Surrogate-model predictions

compound	symmetry	case	theory	remark	(0/−) CTL above the VBM [eV]
alpha-aluminum oxide	R-3c	(Li$_{\mathrm{Al}}$–Te$_{\mathrm{O}}$) defect complex	estimated HSE06	shallow levels aren't counted	2.82